Estimates, from a fitted model

Columns: ML-estimated volume per atom V₀ [Å³]; ML-estimated linear thermal expansion coefficient [10⁻⁶/K]; ML-estimated bulk modulus [GPa]
KMg2V3Ni2O12 is 12.22 10.6 80
Cu12I4S13 is 20.2 15.5 48
Zn7As6H4O24 is 12.39 7.5 64
Ba3GeCl2 is 36.5 21.6 28
As4Ba2Ga2OTi2 is 22.6 12.9 60
Ag4HgSi2Se7 is 24.2 9.0 45
Ag6VBr8 is 25.7 25.8 28
Gd3Cu4P4O2 is 15.53 13.2 100
Ho4Ti(SeS)4 is 23.0 12.6 68
Ca2Ce3OF3 is 20.1 17.0 67
Li11.4Mg3Si4N0.6 is 15.35 21.9 44
orthorhombic KHoW2O8 (potassium holmium double tungstate) (Pbcn) is 13.30 10.6 100
Na2CdH4(TeO5)2 is 10.92 18.5 55
LiAlSe2O6 is 12.02 19.2 53
CsEuP3O9 is 15.94 13.5 38
Rb2MgF6 is 15.99 28.3 26